Estimates for ideal, clean interfaces

When I4/mmm In(101) on Pnma AlO2H(100) is calculated with ML-predicted r2SCAN+rVV10 (remark: this method failed a lab check: work of separation), the work of separation (WoS) is 0.3 J/m2.
We ran ML-predicted r2SCAN+rVV10 on Cmc21 Rb2S3(110) on P-3m1 ZrSe2(0001) and found that its work of separation (WoS) is 0.3 J/m2.
We ran ML-predicted r2SCAN+rVV10 on PtAl(110) [P2_13] on a Mo3B2(201) [P4/mbm] substrate and found that its work of separation (WoS) is 3.53 J/m2.
When Fm-3m K2Te(110) on R-3m KNdS2(10-14) is calculated with ML-predicted r2SCAN+rVV10, the work of separation (WoS) is 0.35 J/m2.
We ran ML-predicted r2SCAN+rVV10 on TiGa3(112) [I4/mmm] on a B6P(10-11) [R-3m] substrate (remark: this method failed a lab check: work of separation) and found that its work of separation (WoS) is 2.89 J/m2.
We ran ML-predicted r2SCAN+rVV10 on Ir2Si(001) [Pnma] on an YSi2(10-11) [P6/mmm] substrate and found that its work of separation (WoS) is 3.67 J/m2.
When Zr2Si(211) [I4/mcm] on a PbF2(111) [Fm-3m] substrate is calculated with ML-predicted r2SCAN+rVV10 (remark: this method failed a lab check: work of separation), the work of separation (WoS) is 2.03 J/m2.
We ran ML-predicted r2SCAN+rVV10 on P-1 HfZrO4(001) [baddeleyite (001)] on Fd-3m La2Sn2O7(100) and found that its work of separation (WoS) is 2 J/m2.
We ran ML-predicted r2SCAN+rVV10 on Ta3Al2C(100) [P4_132] on a WSi2(001) [I4/mmm] substrate and found that its work of separation (WoS) is 4.34 J/m2.
We ran ML-predicted r2SCAN+rVV10 on K(100) [Im-3m] on a NaMgAs(101) [P4/nmm] substrate (remark: this method failed a lab check: work of separation) and found that its work of separation (WoS) is 0.39 J/m2.
We ran ML-predicted r2SCAN+rVV10 on Mg(10-10) [P6_3/mmc] on a LaN(100) [Fm-3m] substrate (remark: this method failed a lab check: work of separation) and found that its work of separation (WoS) is 0.86 J/m2.
When the Zr(0001)–zircon-type YVO4(110) interface is calculated with ML-predicted r2SCAN+rVV10 (remark: this method failed a lab check: a work of adhesion's change between two substrates), the interfacial cleavage energy is 2.28 J/m2.
When TiSi(210) [Pnma] on a ZrO2(001) [P4_2/nmc] substrate is calculated with ML-predicted r2SCAN+rVV10 (remark: this method failed a lab check: work of separation), the work of separation (WoS) is 1.85 J/m2.
We ran ML-predicted r2SCAN+rVV10 on TaAs2(10-1) [C2/m] on a TiB(210) [Pnma] substrate and found that its work of separation (WoS) is 2.33 J/m2.
We ran ML-predicted r2SCAN+rVV10 on TaS3(10-1) [P2_1/m] on a SrY2O4(101) [Pnma] substrate (remark: this method failed a lab check: work of separation) and found that its work of separation (WoS) is 0.62 J/m2.
We ran ML-predicted r2SCAN+rVV10 on TaSe3(001) [P2_1/m] on a Ca3SnO(110) [Pm-3m] substrate (remark: this method failed a lab check: work of separation) and found that its work of separation (WoS) is 1.38 J/m2.
We ran ML-predicted r2SCAN+rVV10 on Ti3AlC(100) [Pm-3m] on a Mo2B(211) [I4/mcm] substrate and found that its work of separation (WoS) is 4.53 J/m2.
We ran ML-predicted r2SCAN+rVV10 on I4/mcm Mo5Si3(100) on Pna21 BeSiN2(010) (remark: this method failed a lab check: work of separation) and found that its work of separation (WoS) is 2.63 J/m2.
When Fm-3m TbN(100) on I4/mmm Na2HgO2(110) is calculated with ML-predicted r2SCAN+rVV10, the work of separation (WoS) is 1.18 J/m2.
When CrB(111) [Cmcm] on a PbS(100) [Fm-3m] substrate is calculated with ML-predicted r2SCAN+rVV10 (remark: this method failed a lab check: work of separation), the work of separation (WoS) is 1.53 J/m2.
We ran ML-predicted r2SCAN+rVV10 on P63/mmc Tc(10-11) on Ibam Ba2ZnSb2(010) (remark: this method failed a lab check: work of separation) and found that its work of separation (WoS) is 1.71 J/m2.
When Ag(111) [Fm-3m] on a Mg2Sn(111) [Fm-3m] substrate is calculated with ML-predicted r2SCAN+rVV10 (remark: this method failed a lab check: work of separation), the work of separation (WoS) is 1.27 J/m2.
When NiSi(111) [Pnma] on a Tm(0001) [P6_3/mmc] substrate is calculated with ML-predicted r2SCAN+rVV10, the work of separation (WoS) is 3.95 J/m2.
We ran ML-predicted r2SCAN+rVV10 on PtSn2(110) [Fm-3m] on an IrO2(110) [P4_2/mnm] substrate and found that its work of separation (WoS) is 1.91 J/m2.